formula  space group  case  method  remark  result
ZnSeTe (Te fraction 0.0625)–AlP heterointerface (substrate: GaAs(110))  -  -  ML-HSE06 + spin-orbit coupling  this method failed a lab check  CBM of AlP relative to ZnSe₀.₉₃₇₅Te₀.₀₆₂₅ -0.1 eV
As₆Ga₂₉La₆₅ glass  -  -  ML-r2SCAN+rVV10  a learned potential made the glass  formation energy -0.4 eV per atom
Y₄ZnS₈(0001) surface  P6₃/mmc, No. 194  -  an ML model of the study of adsorption in HSE06+D4 (starting from r2SCAN's structures)  -  energy change on fluorine adsorption using the HSE06 hybrid functional with Grimme's D4 dispersion 0.5 eV
MgCaSi2As4  I-4  interstitial H  an ML model of the study of a defect (r2SCAN, against HSE06's band edges)  further charges may be stable  ΔEf of the defect at midgap under optimal growth conditions for its formation 1.4 eV
Zn₂Y₃(10-10) surface  R-3, No. 148  -  ML-DFT (LDA)  -  electron work function 3.4 eV
Ta₂O₅-HfO₂-Nb₂O₅-SiO₂ glass (33.8 mol% HfO₂, 13.1 mol% Nb₂O₅ and 12.3 mol% SiO₂, balance Ta₂O₅)  -  -  ML-r2SCAN+rVV10  a learned potential made the glass  formation energy -3.1 eV per atom
Sn₂Li₃CsCl₈  P1, No. 1  -  ML-r2SCAN+rVV10  -  formation energy per atom -1.7 eV per atom
Sc(0001) on Y2O3(110) (bixbyite structure)  -  -  ML-r2SCAN+rVV10  this method failed a lab check  interface separation energy 1.7 J m⁻²